Estimated by a model fitted to DFT

Q: What does ML-estimated r2SCAN+rVV10 give for Ni3Sn4(100) (C2/m) with a Gd2BiO2(001) (I4/mmm) overlayer?
A: The interface separation energy is 2.32 J m-2.

Task: estimate the ML-estimated r2SCAN+rVV10 result for ThCu2P2(0001) (P-3m1) with a Ta2C(0001) (P-3m1) overlayer (remark: this method failed a lab check: work of separation).
Answer: interface separation energy 3.19 J m-2

Task: estimate the ML-estimated r2SCAN+rVV10 result for P63/mmc Ta2GaC(0001) on 4H SiC(0001)A (remark: this method failed a lab check: work of separation).
Answer: interface separation energy 5.37 J m-2

Q: What does ML-estimated r2SCAN+rVV10 give for CeO2(110) (Fm-3m) with a ZrGe2(010) (Cmcm) overlayer (remark: this method failed a lab check: work of separation)?
A: The interface separation energy is 2.75 J m-2.